Properties predicted by machine learning for known or invented materials (not calculations):

1. θ-AlF3: ML-r²SCAN widest phononic band gap 19 cm^-1
2. In2Ge2Te4S in P-3m1: ML-r²SCAN+rVV10 widest phononic band gap 14 cm^-1
3. Mg2PtInO6 in #14: ML-r²SCAN widest phononic band gap 34 cm^-1
4. Ba2HgSe3 in #164: ML-r²SCAN+rVV10 widest phononic band gap 5 cm^-1
5. Ta3S2 in #139: ML-r²SCAN+rVV10 widest phononic band gap 39 cm^-1
6. Sm2Ti2Si2SO10 in Pmc21: ML-r²SCAN widest phononic band gap 119 cm^-1
7. BaHf2PbW2O12 in #9: ML-r²SCAN widest phononic band gap 44 cm^-1
8. Ag24S8ClF7 in #146: ML-r²SCAN widest phononic band gap 38 cm^-1
9. PtB in #63: ML-r²SCAN widest phononic band gap 170 cm^-1
10. In8As7N in F-43m: ML-r²SCAN widest phononic band gap 118 cm^-1
11. GdAg9Bi3F21 in #6: ML-r²SCAN widest phononic band gap 12 cm^-1
12. YNbF6 in #146: ML-r²SCAN widest phononic band gap 76 cm^-1